AlAs₀.₅P₀.₅/Zn₀.₈₁₂₅Mg₀.₁₈₇₅S₀.₁₂₅Se₀.₈₇₅ heterojunction grown on GaAs(110) / ML-HSE06 + SOC (remark: this method failed a lab check) / conduction-band edge of Zn₀.₈₁₂₅Mg₀.₁₈₇₅S₀.₁₂₅Se₀.₈₇₅ above that of AlAs₀.₅P₀.₅: -0.01 eV
AlP/In₀.₈₁₂₅Al₀.₀₆₂₅Ga₀.₁₂₅P heterojunction grown on GaAs(001) / ML-HSE06 + SOC (remark: this method failed a lab check) / conduction-band edge of In₀.₈₁₂₅Al₀.₀₆₂₅Ga₀.₁₂₅P above that of AlP: 0.25 eV
In₀.₆₂₅Ga₀.₃₇₅As/GaAs₀.₃₁₂₅Sb₀.₆₈₇₅ heterojunction grown on InP(001) / ML-HSE06 + SOC (remark: this method failed a lab check) / conduction-band edge of GaAs₀.₃₁₂₅Sb₀.₆₈₇₅ above that of In₀.₆₂₅Ga₀.₃₇₅As: 0.65 eV
In₀.₀₆₂₅Ga₀.₉₃₇₅P/Al₀.₅Ga₀.₅As heterojunction grown on Si₀.₇₅Ge₀.₂₅(110) / ML-HSE06 + SOC (remark: this method failed a lab check) / conduction-band edge of Al₀.₅Ga₀.₅As above that of In₀.₀₆₂₅Ga₀.₉₃₇₅P: -0.11 eV